Surrogate-model predictions for materials that may not exist (not first-principles results):

When melt-quenched amorphous Ge₂₂As₁₃S₆₅ is calculated with ML-DFT-HSE06 (remark: a learned potential made the glass), the predicted gap without tail states is 3.04 eV. We ran ML-DFT-HSE06 on melt-quenched amorphous Ga₈As₂₅Sb₁₉S₄₈ (remark: a learned potential made the glass) and found that its predicted gap without tail states is 2.08 eV. When melt-quenched amorphous (SiO₂)₀.₈₁(TiO₂)₀.₁₉ is calculated with ML-DFT-HSE06 (remark: a learned potential made the glass), the predicted gap with tail states is 5.16 eV. We ran ML-r²SCAN+D3 on melt-quenched amorphous Si₁₆As₂₁Se₆₃ (remark: a learned potential made the glass) and found that its predicted gap without tail states is 2.00 eV. When melt-quenched amorphous Sr₀.₄₆Si₀.₄₃Al₀.₁₁O₁.₀₂₆N₀.₃₀₆ is calculated with ML-DFT-r2SCAN (remark: a learned potential made the glass), the predicted gap with tail states is 3.09 eV. We ran ML-DFT-HSE06 on melt-quenched amorphous (SiO₂)₀.₇₄₆(MgO)₀.₂₁₈(Al₂O₃)₀.₀₃₆ (remark: a learned potential made the glass) and found that its predicted gap with tail states is 5.63 eV. When melt-quenched amorphous Si₀.₆₁Ti₀.₃₂Sc₀.₀₇O₁.₇₉₃N₀.₁₁₄ is calculated with ML-DFT-HSE06 (remark: a learned potential made the glass), the predicted gap with tail states is 3.91 eV. We ran ML-DFT-r2SCAN on amorphous Al61Sc18Si15Sr6 oxide (remark: a learned potential made the glass) and found that its predicted gap with tail states is 4.30 eV. When amorphous Sb47Sr37Al16 oxide is calculated with ML-DFT-r2SCAN (remark: a learned potential made the glass), the predicted gap with tail states is 3.11 eV. We ran ML-DFT-HSE06 on melt-quenched amorphous Si₀.₆₅Mg₀.₃₅O₀.₉₆₇N₀.₄₅₅ (remark: a learned potential made the glass) and found that its predicted gap with tail states is 4.32 eV. When amorphous Mo23Si18Se44S15 is calculated with ML-r²SCAN+D3 (remark: a learned potential made the glass), the predicted gap without tail states is 1.91 eV. When melt-quenched amorphous (SiO₂)₀.₇₃(MgO)₀.₂₇ is calculated with ML-DFT-r2SCAN (remark: a learned potential made the glass), the predicted gap with tail states is 4.43 eV. When melt-quenched amorphous (TiO₂)₀.₆₇₅(Ga₂O₃)₀.₂₅₂(Ta₂O₅)₀.₀₇₃ is calculated with ML-DFT-r2SCAN (remark: a learned potential made the glass), the predicted gap with tail states is 3.07 eV. We ran ML-r²SCAN+D3 on melt-quenched amorphous Ge₃As₁₄Se₈₃ (remark: a learned potential made the glass) and found that its predicted gap without tail states is 1.63 eV. When melt-quenched amorphous Ge₂₃Te₆Se₅₉S₁₂ is calculated with ML-r²SCAN+D3 (remark: a learned potential made the glass), the predicted gap without tail states is 1.76 eV. We ran ML-DFT-HSE06 on amorphous S39Ta32La29 oxide (remark: a learned potential made the glass) and found that its predicted gap with tail states is 5.08 eV. When amorphous Ge8Ga14Se50Te28 is calculated with ML-DFT-HSE06 (remark: a learned potential made the glass), the predicted gap without tail states is 1.64 eV. When amorphous Al41Ta36Si23 oxide is calculated with ML-DFT-HSE06 (remark: a learned potential made the glass), the predicted gap with tail states is 4.91 eV. We ran ML-DFT-HSE06 on melt-quenched amorphous (SiO₂)₀.₅₈₃(Y₂O₃)₀.₁₉(SrO)₀.₂₂₆ (remark: a learned potential made the glass) and found that its predicted gap with tail states is 5.55 eV. We ran ML-DFT-HSE06 on amorphous Mg56Si44 oxide (remark: a learned potential made the glass) and found that its predicted gap with tail states is 5.31 eV. We ran ML-DFT-HSE06 on melt-quenched amorphous (MgO)₀.₅(TiO₂)₀.₃₃₇(Al₂O₃)₀.₁₆₃ (remark: a learned potential made the glass) and found that its predicted gap with tail states is 4.52 eV. When melt-quenched amorphous (SiO₂)₀.₇₂(MgO)₀.₂₈ is calculated with ML-DFT-HSE06 (remark: a learned potential made the glass), the predicted gap with tail states is 5.56 eV. We ran ML-DFT-HSE06 on amorphous Si66Al28Ti6 oxide (remark: a learned potential made the glass) and found that its predicted gap with tail states is 4.73 eV. When amorphous S oxynitride with 23% N is calculated with ML-DFT-r2SCAN (remark: a learned potential made the glass), the predicted gap with tail states is 3.07 eV.